1. Ca2PtIrO6 [No. 63]: ML-r2SCAN shifted to the HSE06 gap birefringence at 589 nm 1.02
2. AuHf5N4 [No. 166]: ML-r²SCAN ρ_0λ along the best axis 13.6 ×10⁻¹⁶ Ω m²
3. KCr5S8 [No. 12]: ML-r²SCAN incompressibility K 60 GPa
4. Hf2PtCu3 [No. 99]: ML-r²SCAN ⟨ε_2^inter⟩ (800–2500 nm) 18.6
5. LaYIr4Si4 [No. 123]: ML-r²SCAN smallest principal Drude plasma energy ħω_p 3.53 eV
6. Na3U2NpO9 [No. 164]: ML-r²SCAN cohesive energy 5.96 eV/atom
7. BaZn2Cl6 [P-31m]: ML-r2SCAN shifted to the HSE06 gap birefringence Δn at long wavelengths 0.0079
8. Pd2SiSe4 [No. 2]: ML-r2SCAN+rVV10 stiffness coefficient c66 11.9 GPa
9. SrDy2YSc2Mn2 [No. 63]: ML-r²SCAN minimum plasma frequency 1.12 eV
10. KAg7Cl8 [P1]: ML-r2SCAN+rVV10 hole effective mass along the c axis 2.27 m_0
11. Cu2AgSn9 [No. 10]: ML-r²SCAN minimum plasma frequency 5.95 eV
12. PH4V4F13 [I-4]: ML-r²SCAN conduction-band effective mass parallel to the ab plane 19.7 m_0